Neural-network predictions for materials that may not exist:

1. monolayer GaS on Pt3Sn(111): ML-r2SCAN+rVV10 with HSE06 band edges (remark: this method failed a lab check) electron barrier 1.18 eV
2. single-layer antimonene/NiAl(110) interface: ML-r2SCAN+rVV10 with HSE06 band edges (remark: this method failed a lab check) electron barrier 0.67 eV
3. single-layer α-In₂Se₃ (tetrahedral In down)/NbN(100) interface: ML-r2SCAN+rVV10 with HSE06 band edges (remark: this method failed a lab check) electron barrier 0.00 eV
4. single-layer MoS₂/Re(0001) interface: ML-r2SCAN+rVV10 with HSE06 band edges (remark: this method failed a lab check) electron barrier 0.60 eV